Estimates, from a fitted model

ML-estimated fundamental gap [electronvolts]
GeSnO4 = 3.98
LiNb2.2Ta0.8O8 = 3.80
Li0.96Ag0.04Cu3TiTe4 = 1.33
La1.99Bi0.01O3 = 5.36
Cs3.6K2.4AlSb3 = 1.00
CuZnAlSe3 = 2.48
Br0.2I0.8 = 1.27
Al0.91B0.09N = 5.86
Rb3LuV2O8 = 3.64
NaN2I3O13 = 3.71
TlLaTeS = 1.77
K6SnZn5As6O25 = 4.20
BaFe0.03Sn0.97O3 = 2.94
YTa2NO5 = 2.54
Be0.35Zn0.65O = 4.39
CsMg4In5S12 = 2.91
Sn0.9Zn0.1B2O3F2 = 5.04
SrCrCuS3 (space group Cmcm) = 1.25
Zn4Se7 = 1.85
LiZnBS0.09O2.91 = 3.86
Zr0.95Ge0.05Se3 = 1.10
In0.14Ga0.86N = 2.80
Cs3Bi1.7Sb0.3Cl9 = 2.99
Mg2AsI = 2.50
V3Ni5IO12 = 2.02
LaTe2Tl = 1.26
B2TeSe6 = 1.58
Ca0.2Sr0.8O = 5.56
Gd3.7Sc0.3S6 = 2.26
Ca0.0477Ba0.7473Eu0.207Ti1.03O2.92 = 3.05
BeZnGeSe4 = 2.35
HO2Yb = 4.56